Estimates from a network trained on simulations for materials that may not exist.

Formula  Symmetry  Method  Mean hole effective mass mh* [m_0]
Ba2GaTiS5  Cmc2_1  ML-r2SCAN+rVV10, without spin-orbit coupling, averaged at 300 K, over all directions  11.4